Properties predicted by machine learning.

Task: estimate the ML-r2SCAN with HSE06 band edges result for 3C-SiC(110) contacted by Cu3Se2 (remark: this method failed a lab check).
Answer: p-type Schottky barrier 1.72 eV

Q: What does ML-r2SCAN with HSE06 band edges give for AlGaN2(10-10) contacted by HfIr3 (remark: this method failed a lab check)?
A: The p-type Schottky barrier is 2.18 eV.

Task: estimate the ML-r2SCAN with HSE06 band edges result for germanium(111) contacted by diiridium phosphide (remark: this method failed a lab check).
Answer: p-type Schottky barrier 0.04 eV

Task: estimate the ML-r2SCAN with HSE06 band edges result for AlGaSb2(110) contacted by platinum dialuminide (remark: this method failed a lab check).
Answer: p-type Schottky barrier 0.39 eV